These calculated values have been blurred a little, so none is exact.

In the approximate r²SCAN description of Sb_i migration in tetragonal SnO (+1 charge state), the migration barrier (within the (0 0 1) plane) is 0.6 eV.
The binding energy (positive if they attract) (between neutral defects) for the Si_B–Si_B pair in h-BN, according to approximate HSE, is about 0.9 eV.
For reference, the approximate r²SCAN activation energy of diffusion for vacancy-assisted diffusion of substitutional Re on Nb sites in Nb is 4.6 eV.
With approximate r²SCAN, the segregation energy (from the interior of In0.5Ga0.5As) for interstitial Cu at the In0.5Ga0.5As/InP(001) interface (incorporated dose: 1.43x10^14 at/cm2) is -0.01 eV.
Next is Pm-3m ErMg(100) on Pmn21 AgCu2PS4(010) (remark: this method failed a lab check: a barrier's change between two metals on one substrate; 4f levels left out), where approximate r²SCAN+rVV10 with HSE06 band edges puts the electron barrier at about 1.80 eV.
If approximate r²SCAN is used for Ag in W at 800 K, the resulting segregation energy at the deepest site is -1.88 eV.
The approximate r²SCAN prediction for the binding energy (positive if they attract) (As_Si(+1) + N_C(+1) → As_Si–N_C(+2)) of the As_Si–N_C pair in 4H-SiC (P6_3mc, #186) is -1.06 eV.
According to approximate r²SCAN, the migration barrier (along [0 1 0]) for Sn_i migration in orthorhombic YF3 (neutral) equals 1.1 eV.
According to approximate r²SCAN, the activation energy of diffusion for vacancy-assisted diffusion of substitutional Sn on Mo sites in Mo equals 4.25 eV.
